Crystal, Method, Remark, Electron barrier [eV]
a-Zr0.6La0.4O1.8 gate dielectric on 4H-SiC, ML-r²SCAN with hybrid band edges, a learned potential made the glass; this method failed a lab check, 0.34